Predictions of a model fitted to DFT

When the radium zinc iridium oxide Ra2ZnIrO6 (C2/m, monoclinic) is calculated with ML-HSE06, the estimated E_gap is 1.84 eV.

When SrInCl3 (Cmcm) is calculated with ML-HSEsol, the estimated E_gap is 3.85 eV.

We ran ML-HSE06 on MgI2·2H2O (C2/m, monoclinic) and found that its estimated E_gap is 4.81 eV.

We ran ML-HSE06 on C12H10Br2N2 (P21/c, monoclinic) and found that its estimated E_gap is 3.90 eV.